Estimates, from a fitted model

ML-estimated room-temperature thermal conductivity [W/(m K)]
BeGeP2 56
Al0.84Ga1.16O3 10
RbLu(SO4)2 2.1
Na3InSe3 1.1
Y0.05Al0.95N 15
Cu3NbO2.1Te1.9 2.2
Te2AgAs0.08Sb0.92 8
Pr2SiO4(SnN2) 2.6